In place of calculations or measurements, all entries below give a machine-learned model's estimate of what the named method would yield. Some random noise has been added.

In this work, the binding energy Eb for neutral pair from neutral constituents (energy released on pairing) for the S interstitial paired with vanadium on a lattice site in diamond cubic Si (No. 227) at the ML-hybrid DFT (HSE06) level is about 2.4 eV.
Result for the first-neighbour pair formed by Sb on the Mo sublattice and the Nb_Mo substitutional defect in ML MoSe₂ (remark: all defects neutral), ML-hybrid DFT (HSE06) level, defect-pair binding energy: 0.70 eV.
ML-hybrid DFT (HSE06) trapping energy (energy released when the neutral cluster binds one more neutral interstitial) for diamond-cubic germanium (Fd3̄m) containing Nb at an interstitial site attached to the vacancy-centred Ga4V cluster: 2.1 eV.
Modelling the vacancy-dopant cluster Mg2Zn2V in Si (elemental silicon) with ML-hybrid DFT (HSE06), one finds that the cluster binding energy (isolated neutral vacancy and dopants minus the neutral cluster) is 6.8 eV.
ML-DFT (r2SCAN) puts the relaxed interfacial work of separation for Cu (111) on LaGaO₃ (100) (orthorhombic perovskite structure) with 6.2 atoms/nm² of F between them (remark: not checked against measurements) at 1.52 J/m².
With exchange and correlation described by ML-hybrid DFT (HSE06), the binding energy (positive if they attract) (between neutral defects) for a vacancy of N next to S on N's site in beta-Si3N4 (P63/m) is 1.8 eV.
Within ML-hybrid DFT (HSE06), the binding energy of the complex for neutral pair from neutral constituents (positive = bound) for Ni on Sr's site next to interstitial Ag in tetragonal SrTiO3 (I4/mcm) comes to about 3.14 eV.
ML-DFT (r2SCAN) impurity-modified work of separation for the Sn (100)/MoN (0001) (δ-MoN structure) interface after the addition of 2/3 ML of Al (remark: not checked against measurements): 1.36 J/m².
The ML-DFT (r2SCAN) number for the interfacial work of separation of the Pb (111)/B-ended ZrB₂ (0001) (aluminium diboride structure) interface with O at 10.3 atoms per nm² (remark: not checked against measurements) is 0.1 J/m².
